Learned estimates of DFT results for materials that may not exist (not calculations).

the Pd(001)/TaN(110) (rock salt type) interface was studied in ML-r2SCAN+rVV10 (remark: this method failed a lab check), where its interfacial work of separation equals 4.35 J/m2. Within ML-r2SCAN+rVV10, TiN(001) on B-ended VB2(0001) (aluminium diboride structure) (remark: this method failed a lab check) is found to have an interfacial work of separation of 2.42 J/m2. Within ML-r2SCAN+rVV10, the Na(110)/Ga₂O₃(010) (β-gallia type) interface (remark: this method failed a lab check) is found to have an interfacial work of separation of 1.56 J/m2. Nb(110) on Zr-ended SrZrO3(010) (orthorhombic perovskite structure) was studied in ML-r2SCAN+rVV10 (remark: this method failed a lab check), where its interfacial work of separation equals 1.81 J/m2. NiAl(110) on Al-ended Ti2AlC(0001) (211 MAX structure) was studied in ML-r2SCAN+rVV10 (remark: this method failed a lab check), where its interfacial work of separation equals 2.91 J/m2. Within ML-r2SCAN+rVV10, the Pb(111)/B-terminated CuAl2-structured Ta₂B(001) interface (remark: this method failed a lab check) is found to have an interfacial work of separation of 1.75 J/m2. the K(110)/anti-CdI2-structured Ta₂C(011̄2) interface was studied in ML-r2SCAN+rVV10 (remark: this method failed a lab check), where its interfacial work of separation equals 0.99 J/m2. Within ML-r2SCAN+rVV10, the AgMg(110)/wolframite-structured MgWO₄(1̄11) interface (remark: this method failed a lab check) is found to have an interfacial work of separation of 0.99 J/m2. Within ML-r2SCAN+rVV10, CoAl(110) on VC(110) (rock salt structure) (remark: this method failed a lab check) is found to have an interfacial work of separation of 4.29 J/m2. Within ML-r2SCAN+rVV10, the Sr(111)/fluorite-structured CdF₂(111) interface (remark: this method failed a lab check) is found to have an interfacial work of separation of 2.02 J/m2. Within ML-r2SCAN+rVV10, the Nb(110)/WSi-terminated W5Si3-structured W₅Si₃(110) interface (remark: this method failed a lab check) is found to have an interfacial work of separation of 4.74 J/m2. NiAl(110) on MoC(10−11) (tungsten carbide structure) was studied in ML-r2SCAN+rVV10 (remark: this method failed a lab check), where its interfacial work of separation equals 3.22 J/m2.